Output of a DFT surrogate for known or invented materials.

compound	symmetry	method	magnetic moment [μB/atom]
trigonal In₂Mn₄CN	P3̄m1, no. 164	ML-DFT-r2SCAN	0.000
triclinic Nb₅Sc₁₄O₄N₁₇	P1̄, no. 2	ML-DFT-r2SCAN	0.000